Machine-learning estimates, not calculations

| crystal | theory | remark | work of interfacial separation [J m-2] |
|---|---|---|---|
| LaSb(100) (Fm$\bar{3}$m) grown on LiF(100) (Fm$\bar{3}$m) | ML-predicted r²SCAN+rVV10 | this method failed a lab check: work of separation | 0.33 |
| P4/nmm Ta2Se(001) on I4/mcm V5Si3(110) | ML-predicted r²SCAN+rVV10 | - | 1.58 |
| Fm-3m HfC(100) on P63/mmc TlInS2(0001) | ML-predicted r²SCAN+rVV10 | this method failed a lab check: work of separation | 0.45 |
| ScB$_2$(10$\bar{1}$1) (P6/mmm) grown on Ti$_3$O(0001) (P$\bar{3}$1c) | ML-predicted r²SCAN+rVV10 | - | 3.7 |
| P4/mbm YB4(100) on P-3m1 HfTe2(0001) | ML-predicted r²SCAN+rVV10 | - | 1.03 |
| NdS(100) (Fm$\bar{3}$m) grown on OsAs$_2$(101) (Pnnm) | ML-predicted r²SCAN+rVV10 | this method failed a lab check: work of separation | 1.86 |
| AgTaF$_6$(001) (P4$_2$/mcm) grown on CsPbF$_3$(100) (Pm$\bar{3}$m) | ML-predicted r²SCAN+rVV10 | - | 0.68 |
| Fe$_3$Al(100) (Fm$\bar{3}$m) grown on GaN(110) (F$\bar{4}$3m) | ML-predicted r²SCAN+rVV10 | this method failed a lab check: work of separation | 2.97 |